Formula & Space group & Functional & Remark & Result \\
\hline
orthorhombic CoZnY$_{2}$ & No. 44 & ML-r2SCAN & - & unscreened plasma frequency 2.6 eV \\
I4/mcm W$_{5}$Si$_{3}$(110)/R$\bar{3}$c GaBO$_{3}$(10$\bar{1}$4) stack & - & ML-r²SCAN+rVV10 & this method failed a lab check & ideal work of separation (W$_{sep}$) 1.5 J/m2 \\
tetragonal Ti$_{2}$CO$_{6}$ & No. 141 & ML-HSEsol & - & predicted electronic band gap 3.4 eV \\
amorphous Zn4Se96 & - & ML-r²SCAN+rVV10 & a learned potential made the glass & formation energy 0.0 eV per atom \\